Approximate values from a learned model for real and hypothetical materials.

According to ML-r²SCAN with HSE06 band edges, TiSb on c-BN(110) (remark: this method failed a lab check) has a barrier height Φ_Bn of 3.0 eV.
According to ML-r²SCAN with HSE06 band edges, YGa/Ge (111) (remark: this method failed a lab check) has a barrier height Φ_Bn of 0.5 eV.
At the ML-r²SCAN with HSE06 band edges level, InP3 on 3C-SiC(001) (remark: this method failed a lab check) shows a barrier height Φ_Bn of 0.2 eV.
At the ML-r²SCAN with HSE06 band edges level, Ca₂In/Si (001), with interfacial Ga (remark: this method failed a lab check) shows a barrier height Φ_Bn of 0.4 eV.
According to ML-r²SCAN with HSE06 band edges, VH₂/Ge (110) (remark: this method failed a lab check) has a barrier height Φ_Bn of 0.5 eV.
At the ML-r²SCAN with HSE06 band edges level, ZrC/InGaP₂ (110) (remark: this method failed a lab check) shows a barrier height Φ_Bn of 0.7 eV.
At the ML-r²SCAN with HSE06 band edges level, Ru₂B₃/Si (110), with interfacial P (remark: this method failed a lab check) shows a barrier height Φ_Bn of 0.3 eV.
At the ML-r²SCAN with HSE06 band edges level, Pd₂Ga/H-terminated diamond (001) (remark: this method failed a lab check) shows a barrier height Φ_Bn of 4.9 eV.
At the ML-r²SCAN with HSE06 band edges level, ScNi2 on AlGaAs2(001) (remark: this method failed a lab check) shows a barrier height Φ_Bn of 0.7 eV.
At the ML-r²SCAN with HSE06 band edges level, Be₅Au/Si (110) (remark: this method failed a lab check) shows a barrier height Φ_Bn of 0.6 eV.
According to ML-r²SCAN with HSE06 band edges, ZrPt₃/Cd₂SeTe (001) (remark: this method failed a lab check) has a barrier height Φ_Bn of 0.1 eV.
At the ML-r²SCAN with HSE06 band edges level, RhGe on diamond(001) (remark: this method failed a lab check) shows a barrier height Φ_Bn of 4.6 eV.